Machine-learning estimates, not calculations

Q: What does ML-predicted DFT-HSE06 give for Ge on Si's site next to interstitial Mn in β-Si3N4 [P63/m]?
A: The binding energy (positive if they attract) (Ge_Si(0) + Mn_i(+1) → Ge_Si–Mn_i(+1)) is 0.29 eV.

Task: estimate the ML-estimated DFT-HSE06 result for a B–Ag defect pair (B_C–Ag_Si) in 4H-SiC [P6₃mc, No. 186] (remark: shallow levels aren't counted).
Answer: transition level above valence band (+2/0) 0.09 eV